rock salt-type HfC (110)–In (101) interface / ML-r²SCAN+rVV10 (remark: this method failed a lab check) / work of separation 2.80 J/m²
K2Ni3F8 (C2/m) / ML-r²SCAN+U / formation energy -2.52 eV per atom
rhombohedral perovskite-type LaAlO3 (11−20)–W (110) interface / ML-r²SCAN+rVV10 with HSE06 band edges / electron barrier 1.37 eV
Pt1 Y8 Zn2 (C2/m, #12) / ML-r²SCAN, quasi-harmonic to first order / mean linear thermal expansion at 300 K by r2SCAN 11.0 10⁻⁶/K
Y2NiCu2 (C2/m) / ML-r2SCAN / plasma frequency 3.30 eV
MgSiO2(TeO3) (Pbcn) / ML-r²SCAN+rVV10 / electron effective mass 1.29 electron masses
Ag8 Al6 Au3 La2 (Immm, #71), neutral vacant Au site (Va_Au), at the Au-rich extreme / ML-r2SCAN / formation energy 1.56 eV
ordered K0.5Rb1.5TiZnS4 (P3m1, #156) / ML-r²SCAN+rVV10 / electron effective mass 2.18 electron masses
Ni1 O10 Sn2 Ti2 (P-1, #2) / ML-HSE06 with spin-orbit coupling where it matters, over all directions / electron effective mass 2.19 electron masses
C4H5FO2 (P21/c), interstitial O, in the growth that favours it most / ML-r²SCAN+rVV10 with HSE06 band edges (remark: further charges may be stable) / formation energy with Fermi level in mid gap 1.80 eV
MgBe2N2 (P-3m1) / ML-HSEsol (remark: without LO-TO splitting) / highest zone-center phonon 849 cm⁻¹
Br8 H2 K1 Tc1 (P-1, #2) / ML-r²SCAN+rVV10 / estimated band gap 0.16 eV